Formula	Space group	Method	Result
PtPd4In5	P4/mmm	ML-DFT (r2SCAN)	plasma frequency 7.24 eV
Hf6NiRh5	#71	ML-DFT (r2SCAN)	plasma frequency 4.76 eV
Al9CoTc3Ir7Rh4	#164	ML-DFT (r2SCAN)	plasma frequency 3.85 eV
Sr2RuTaO6	#227	ML-DFT (r2SCAN)	plasma frequency 1.90 eV
Sr2Ca17	R-3m	ML-DFT (r2SCAN)	plasma frequency 2.64 eV
TiNiSn2	Pbam	ML-DFT (r2SCAN)	plasma frequency 2.72 eV
Sc6In5Sn	#71	ML-DFT (r2SCAN)	plasma frequency 3.61 eV
Nb6Cr7	#166	ML-DFT (r2SCAN)	plasma frequency 2.62 eV
NiAg3Mo2Se6	#216	ML-r²SCAN+rVV10, from the Fermi surface	mean plasma frequency 0.95 eV
ordered Sr0.5Ca0.5Ga5	#47	ML-DFT (r2SCAN)	plasma frequency 6.05 eV
dysprosium diantimonide	#74	ML-DFT (r2SCAN)	plasma frequency 4.23 eV
Fe2Au5As3	I4/mmm	ML-r²SCAN, from the Fermi surface	mean plasma frequency 3.89 eV
GdCo2In	#51	ML-DFT (r2SCAN)	plasma frequency 2.79 eV
Zn2Sn	#44	ML-DFT (r2SCAN)	plasma frequency 7.65 eV
MgPd2Al	#139	ML-DFT (r2SCAN)	plasma frequency 7.38 eV
Ba2Ca7In2Ag2Pd3	#63	ML-DFT (r2SCAN)	plasma frequency 2.24 eV